These calculated values have been blurred a little, so none is exact

## C (Fd-3m), Sn at a C site beside Ge substituting for C
approximate HSE06 results
remark: Ge_C–Sn_C(+2) may not be converged; Ge_C–Sn_C(+1) may not be converged
transition level above valence band (+2/+1): 0.11 eV

## α-Al2O3, nearest-neighbour pair of La on the Al sublattice and Ti at a site normally held by Al
approximate HSE06 results
E(-1/-2) − E_VBM: 8.41 eV

## monoclinic HfO2, complex of carbon at an oxygen site and sulfur substituting for oxygen
approximate HSE06 results
remark: C_O–S_O(+4) may not be converged; a level of C_O–S_O may be missing
position of the +4/+2 level above the VBM: 2.14 eV

## α-quartz SiO2, nearest-neighbor pair of a V_O vacancy and a Zr atom occupying a Si site
approximate HSE06 results
transition level above valence band (0/-1): 7.14 eV

## HfZrO4 (Pc), vacancy of Hf next to a vacancy of O, an ordered alloy
approximate HSE06 results
transition level above valence band (-2/-3): 4.79 eV

## 4H-SiC (P63mc), Ga replacing a Si atom paired with a vacant Si site
approximate HSE06 results
remark: Ga_Si–v_Si(0) can rearrange into a lower defect; Ga_Si–v_Si(-1) can rearrange into a lower defect; Ga_Si–v_Si can rearrange into a lower defect
E(0/-1) − E_VBM: 0.26 eV

## bixbyite Sc2O3, Mg_Sc substitution next to a nitrogen atom occupying an oxygen site
approximate HSE06 results
location of ε(0/-1) above the valence band edge: 2.08 eV

## wurtzite GaN (P63mc), Mg at a site normally held by Ga with P at a site normally held by N as its nearest neighbour
approximate HSE06 results
remark: Mg_Ga–P_N(+5) may not be converged; Mg_Ga–P_N can rearrange into a lower defect
+5/0 charge-state transition energy above the VBM: 0.64 eV

## silicon, complex of an Au_Si substitution and an indium atom occupying a silicon site
approximate HSE06 results
transition level above valence band (-1/-2): 1.47 eV

## hexagonal BN, C_N substitutional defect as a nearest neighbour of a single B atom replacing N
approximate HSE06 results
-1/-2 level relative to the VBM: 4.17 eV